At the ML-r2SCAN level, Sr₂RuF₈ in C2/m (remark: without LO-TO splitting) shows an ω_max(Γ) of 638 cm^-1.
At the ML-r2SCAN level, InCuZrS₃ in Cmcm shows a high-frequency relative permittivity of 11.0.
At the ML-r2SCAN level, the (201) surface plane of CaPoO₃ in Pna2₁ (from the bulk band edges) shows a VBM depth below vacuum of 5.27 eV.
At the ML-HSE06 + spin-orbit coupling level, Zn₀.₅Cd₀.₅Se/GaAs₀.₃₇₅Sb₀.₆₂₅, pseudomorphic on InAs(001) (remark: this method failed a lab check) shows a conduction band step from Zn₀.₅Cd₀.₅Se to GaAs₀.₃₇₅Sb₀.₆₂₅ of 0.09 eV.
At the ML-r2SCAN level, Hf₄Ni₃Rh in Pmm2 shows a bulk modulus B0 of 164 GPa.
At the ML-r2SCAN level, BaGa₆Fe₂O₁₂ in I4₁/amd shows a hole eff. mass of 20.8 m_e.
At the ML-r2SCAN level, Sn4Ge4Pd3Au4 in I-4 shows a plasma frequency of 4.18 eV.
At the ML-r2SCAN level, Au5ThCo4 in P4/mmm shows a bulk modulus B0 of 142 GPa.